These calculated values have been blurred a little, so none is exact.

Using approximate r²SCAN, we find that the grain-boundary segregation free energy ΔG<sub>seg</sub> for Ti alloyed with S (T = 600 K) is -0.27 eV.
For the grain-boundary segregation free energy ΔG<sub>seg</sub> of Rh alloyed with Tl (T = 500 K), approximate r²SCAN yields about -0.7 eV.
Entry for Rh alloyed with Mg (T = 600 K): approximate r²SCAN grain-boundary segregation free energy ΔG<sub>seg</sub> = -0.39 eV.
For Ti alloyed with F (T = 900 K), we find the approximate r²SCAN grain-boundary segregation free energy ΔG<sub>seg</sub> to be -0.23 eV.
In the approximate r²SCAN description of Al alloyed with As (T = 400 K), the grain-boundary segregation free energy ΔG<sub>seg</sub> is -0.6 eV.
The grain-boundary segregation free energy ΔG<sub>seg</sub> for W alloyed with K (T = 700 K), according to approximate r²SCAN, is about -2.58 eV.
If you need the grain-boundary segregation free energy ΔG<sub>seg</sub> for Sc in Ni at 850 K, approximate r²SCAN gives -0.69 eV.
Applied to W alloyed with Al (T = 400 K), approximate r²SCAN gives the grain-boundary segregation free energy ΔG<sub>seg</sub> as -0.6 eV.
For W alloyed with Cd (T = 550 K), we find the approximate r²SCAN grain-boundary segregation free energy ΔG<sub>seg</sub> to be -1.20 eV.
For the grain-boundary segregation free energy ΔG<sub>seg</sub> of Pt alloyed with P (T = 800 K), approximate r²SCAN yields -1.22 eV.
When Br in Mo at 850 K is treated with approximate r²SCAN, the grain-boundary segregation free energy ΔG<sub>seg</sub> is -1.56 eV.
Within the approximate r²SCAN approximation, the grain-boundary segregation free energy ΔG<sub>seg</sub> for Mo alloyed with Cr (T = 550 K) takes the value about -0.43 eV.
Based on approximate r²SCAN, the grain-boundary segregation free energy ΔG<sub>seg</sub> for Ag alloyed with Re (T = 500 K) is estimated at about -0.02 eV.
